Machine-learning estimates, not calculations

Im-3m Li(110)/I-4 Zr3Te(101) interface | surrogate r2SCAN+rVV10 | ideal work of separation: 1.48 J m⁻²
C2/m Ni3Sn4(100)/Pm-3m PrMg(100) interface | surrogate r2SCAN+rVV10 | ideal work of separation: 2.94 J m⁻²
Pm-3n Mo3Ga(111)/Pnma ZrGe(001) interface | surrogate r2SCAN+rVV10 | ideal work of separation: 3.53 J m⁻²
F-43m NbRuSb(110)/P2_1/c As2Se3(010) interface | surrogate r2SCAN+rVV10 | ideal work of separation: 1.31 J m⁻²
Cmcm YGe3(010) on R-3m SrCN2(01-12) | surrogate r2SCAN+rVV10 (remark: this method failed a lab check: work of separation) | ideal work of separation: 1.19 J m⁻²
R-3c GaBO3(10-11) on Fm-3m Li2Te(110) | surrogate r2SCAN+rVV10 | ideal work of separation: 0.88 J m⁻²
Fm-3m PbTe(100) on P42/mmc PtS(100) | surrogate r2SCAN+rVV10 | ideal work of separation: 1.27 J m⁻²
Pbcn W2C(101)/R-3m RbSmO2(0001) interface | surrogate r2SCAN+rVV10 (remark: this method failed a lab check: work of separation) | ideal work of separation: 0.67 J m⁻²
Fddd TiSi2(111)/P-3m1 BaMg2Bi2(10-11) interface | surrogate r2SCAN+rVV10 (remark: this method failed a lab check: work of separation) | ideal work of separation: 0.96 J m⁻²
Pm-3n Nb3Pt(111)/Cmc2_1 K2Se3(110) interface | surrogate r2SCAN+rVV10 (remark: this method failed a lab check: work of separation) | ideal work of separation: 2.43 J m⁻²
I4/mcm Ta2Si(101) on Pmmn Cu3Ge(001) | surrogate r2SCAN+rVV10 | ideal work of separation: 3.54 J m⁻²
P6_3/mmc Zn(0001)/Ibam Ba2ZnAs2(010) interface | surrogate r2SCAN+rVV10 (remark: this method failed a lab check: work of separation) | ideal work of separation: 0.92 J m⁻²